Formula; Space group; System; Method; E_surf [J m-2]
Ti2Zr2Co3; C2/c; (001) surface; ML-r2SCAN; 2.05
Ba2MgGa2As4; C2/m; (100) surface; ML-r²SCAN+rVV10; 0.68